However they are worded, all statements below give machine-learned estimates of the named method's results, not calculations or measurements. Some random noise has been added.

[ML-r2SCAN meta-GGA] The segregation energy (minimum dopant energy over interface sites minus its energy within the semiconductor) for an interstitial aluminum atom where ScNi₅ meets SiGe(110) (remark: an idealized interface) is -2.98 eV.
For the dopant segregation energy of tin substituting for Si at the boundary between silicon(001) and a film of Ca₅Ge₃ (relaxed from COD 1525750) (remark: an idealized interface), ML-r2SCAN meta-GGA yields -1.12 eV.
For the Ru_Sn–Co_i complex in rutile stannic oxide (P42/mnm, #136), the ML-HSE06 hybrid DFT binding energy Eb (energy released on pairing) for neutral pair from neutral constituents is about 2.1 eV.
Using ML-r2SCAN meta-GGA, we find that the segregation energy (energy change on moving the dopant from inside the semiconductor to its most stable interface site) for bismuth substituting for Si at the buried interface of Sr₅Ge₃-covered SiGe(001) (remark: an idealized interface) is -1.12 eV.
What does ML-HSE06 hybrid DFT give for the complex binding energy (isolated defects minus complex) for neutral defects of Cl on Ge's site next to interstitial Mn in diamond-cubic Ge (Fd-3m)? 1.8 eV.
For the binding energy (neutral pair from neutral constituents, positive if bound) for the hafnium interstitial adjacent to cobalt substituting for germanium in zinc-blende Si0.5Ge0.5 (atomically ordered alloy), the ML-HSE06 hybrid DFT value is about 2.4 eV.
ML-r2SCAN+rVV10 predicts the impurity-modified work of separation for indium(101) bonded to lithium niobate (11-20) (lithium niobate type) with 4.3e14 phosphorus atoms per square centimetre in between (remark: this method failed a lab check: a work of adhesion's change between two substrates) to be 0.58 J/m^2.
The short answer is that the ML-HSE06 hybrid DFT binding energy of the complex (neutral pair from neutral constituents, energy cost of separating the pair) for Li on a lattice site neighboring a Ru interstitial defect in silicon is 3.1 eV.
The ML-HSE06 hybrid DFT number for the E$_b$ for neutral defects (energy released on pairing) of a chromium substitutional on silicon neighboring interstitial tungsten in zinc blende Si$_{0.5}$Ge$_{0.5}$ (ordered mixed crystal) is about 2.20 eV.
